Note: every value here is a machine-learned estimate of the named method's result; none was calculated or measured. Some random noise has been added.

This section concerns CoAl(110) on MgO(001) with Cl at an areal density of 3.8 nm^-2 between them (remark: not checked against measurements), whose relaxed work of adhesion in ML-predicted DFT-r2SCAN is about 0.2 J/m².
Next is a vacancy whose nearest neighbours include two N in diamond cubic Si (Fd-3m) with a single Ni interstitial attached, where ML-predicted DFT-HSE06 puts the attachment energy (one extra neutral interstitial joining a neutral cluster, positive if bound) at about 1.6 eV.
Here the incremental binding energy (separate cluster and interstitial minus the combined complex, all neutral) for a single Ru interstitial trapped by a monovacancy with one Sn substituted in its first shell in diamond-cubic Ge is given by ML-predicted DFT-HSE06 as about 3.29 eV.
The ML-predicted DFT-r2SCAN result for the segregation energy of S occupying one Ge site at the interface of Ge(110) with an overlayer of Cu (fcc) (remark: an idealized interface) is -2.51 eV.
If ML-predicted DFT-HSE06 is used for the S3InV complex in diamond cubic Si (Fd-3m), the resulting total binding energy (fully separated minus clustered, neutral charge states throughout) is 9.5 eV.
Using ML-predicted DFT-HSE06, we find that the binding energy (positive if they attract) (between neutral defects) for F on a lattice site neighboring Sn on a lattice site in germanium is about 1.04 eV.
The ML-predicted r2SCAN+rVV10 data give the interfacial work of separation (both surfaces relaxed, impurity retained by the one that binds it more strongly) for WSi$_2$(110) coated with W(110), with 1.2e15 atoms/cm² of Mg at the boundary (remark: this method has passed no lab check, and failed one on pairs that react) as 3.0 J/m².
If ML-predicted r2SCAN+rVV10 is used for LaPO$_4$(010) covered first with Cl at 1/3 monolayer coverage and then with Rh(111) (remark: this method failed a lab check: a work of adhesion's change between two substrates), the resulting relaxed work of separation (cost per unit area of detaching the film, with the impurity on the more favourable face) is 0.65 J/m².
The ML-predicted DFT-r2SCAN data give the work of separation for the Cr(110)/LiTaO$_3$(10$\bar{1}$0) boundary decorated with O at a coverage of 0.38 ML (remark: not checked against measurements) as about 0.8 J/m².
The binding energy (positive if they attract) (between neutral defects) for the S_Si–Na_Si center in diamond cubic Si (#227), according to ML-predicted DFT-HSE06, is 3.20 eV.
If you need the dopant segregation energy (positive if the dopant prefers the semiconductor interior to every interface site) for Ti at an interstitial site at the plane of contact between YCu$_2$ and Ge(100) (remark: an idealized interface), ML-predicted DFT-r2SCAN gives -2.7 eV.
For the La–Mo complex (La_{B}–Mo_{B}) in h-BN, ML-predicted DFT-HSE06 gives the complex binding energy (neutral defects, positive if bound) as 1.50 eV.
The relaxed separation energy per unit area obtained with ML-predicted DFT-r2SCAN for the Pd(111)/WC-terminated W$_2$C(110) junction incorporating an amount of B equivalent to 1/4 ML (remark: not checked against measurements) is about 3.0 J/m².
Within ML-predicted DFT-HSE06, the binding energy (positive if they attract) (between neutral defects) for vanadium at an interstitial site neighboring sulfur on the silicon site in zinc-blende SiGe (long-range-ordered alloy) comes to 1.2 eV.
Our ML-predicted DFT-HSE06 estimate of the binding energy E_b (neutral defects, positive = bound) for the Al-Cu pair (AlGe–CuGe) in α-Ge is 0.3 eV.
We consider Sb substituting for Si at the SiGe(110) face beneath a layer of Sn (remark: an idealized interface), for which the ML-predicted DFT-r2SCAN interface segregation energy is -1.3 eV.
